Machine-learning estimates, not calculations

Compound	Method	Remark	Result
Zr3Te(110) (I-4) grown on W(110) (Pm-3n)	ML-predicted r2SCAN+rVV10	-	ideal work of separation (W_sep) 5.05 J/m²
Rh2P(110) (Fm-3m) grown on Tl2PtCl6(110) (Fm-3m)	ML-predicted r2SCAN+rVV10	this method failed a lab check: work of separation	ideal work of separation (W_sep) 0.78 J/m²
Sr4As2O(001) (I4/mmm) grown on GdVO4(110) (I4_1/amd)	ML-predicted r2SCAN+rVV10	-	ideal work of separation (W_sep) 0.85 J/m²
Fd-3m SrPd2(110) on Pm-3m Pd3Sn(110)	ML-predicted r2SCAN+rVV10	-	ideal work of separation (W_sep) 3.16 J/m²
Rh(110) (Fm-3m) grown on TiS2(0001) (P-3m1)	ML-predicted r2SCAN+rVV10	this method failed a lab check: work of separation	ideal work of separation (W_sep) 2.13 J/m²
Al(111)/NbN(110)	ML-predicted r2SCAN+rVV10	this method has passed no lab check, and failed one on pairs that react	separation work 3.2 J/m²
Pb2ZrTiO6(110) (I4mm) [perovskite (100)] grown on LiCoO2(10-14) (R-3m)	ML-predicted r2SCAN+rVV10	-	ideal work of separation (W_sep) 2.29 J/m²
Fm-3m Cu(111) on Ibam SiSe2(010)	ML-predicted r2SCAN+rVV10	this method failed a lab check: work of separation	ideal work of separation (W_sep) 0.48 J/m²
V3B4(001) (Immm) grown on Ti2N(110) (P4_2/mnm)	ML-predicted r2SCAN+rVV10	-	ideal work of separation (W_sep) 5.22 J/m²
W(110)/YPO4(100)	ML-predicted r2SCAN+rVV10	this method failed a lab check: a work of adhesion's change between two substrates	separation work 1.03 J/m²
Ag(001)/YOF(0001)	ML-predicted r2SCAN+rVV10	this method failed a lab check: a work of adhesion's change between two substrates	separation work 0.46 J/m²
PtGeSe(100) (Pca2_1) grown on AgAlO2(10-10) (P6_3/mmc)	ML-predicted r2SCAN+rVV10	-	ideal work of separation (W_sep) 1.02 J/m²
Zr3Al3C5(0001) (P6_3/mmc) grown on ZrSiO4(100) (I4_1/amd)	ML-predicted r2SCAN+rVV10	this method failed a lab check: work of separation	ideal work of separation (W_sep) 1.83 J/m²
Ti2GaN(0001) (P6_3/mmc) grown on VRh3(111) (Pm-3m)	ML-predicted r2SCAN+rVV10	-	ideal work of separation (W_sep) 5.44 J/m²
P63/mmc WS2(0001) on Pnma BaCO3(001)	ML-predicted r2SCAN+rVV10	-	ideal work of separation (W_sep) 0.28 J/m²
BaMoO3(110) (Pm-3m) grown on Ca2SiO4(100) (Pnma)	ML-predicted r2SCAN+rVV10	this method failed a lab check: work of separation	ideal work of separation (W_sep) 0.91 J/m²
R-3m Pt3Te4(0001) on P63/mmc Ti3Al(10-10)	ML-predicted r2SCAN+rVV10	-	ideal work of separation (W_sep) 2.19 J/m²
ZrGe2(001) (Cmcm) grown on Sc3InN(110) (Pm-3m)	ML-predicted r2SCAN+rVV10	-	ideal work of separation (W_sep) 2.07 J/m²
LaSn3(111) (Pm-3m) grown on Rh2P(111) (Fm-3m)	ML-predicted r2SCAN+rVV10	-	ideal work of separation (W_sep) 2.42 J/m²
Fm-3m NaF(100) on I-42d AgInTe2(110)	ML-predicted r2SCAN+rVV10	-	ideal work of separation (W_sep) 0.23 J/m²
HfTe2(0001) (P-3m1) grown on CeO2(111) (Fm-3m)	ML-predicted r2SCAN+rVV10	this method failed a lab check: work of separation	ideal work of separation (W_sep) 0.46 J/m²
Sc2C(0001) (P-3m1) grown on Mg3Sb2(0001) (P-3m1)	ML-predicted r2SCAN+rVV10	this method failed a lab check: work of separation	ideal work of separation (W_sep) 1.74 J/m²
Fd-3m LuIr2(100) on Im-3m W(100)	ML-predicted r2SCAN+rVV10	-	ideal work of separation (W_sep) 5.75 J/m²
CdSnAs2(110) (I-42d) grown on NaBr(100) (Fm-3m)	ML-predicted r2SCAN+rVV10	-	ideal work of separation (W_sep) 0.27 J/m²